Estimated by a model fitted to DFT

ML-r²SCAN+rVV10 run on Ni3Sn4(001) on top of DyH2(110) finished: work of separation = 1.58 J/m²
ML-r²SCAN+rVV10 run on P-3m1 SiTe2(0001) on P63/mmc Re(10-11) finished: work of separation = 2.86 J/m²
ML-r²SCAN+rVV10 run on NaI(110) on top of LiO(10-12) finished: work of separation = 0.77 J/m²
ML-r²SCAN+rVV10 run on NbTe4(100) on top of MoP(0001) finished: work of separation = 2.55 J/m²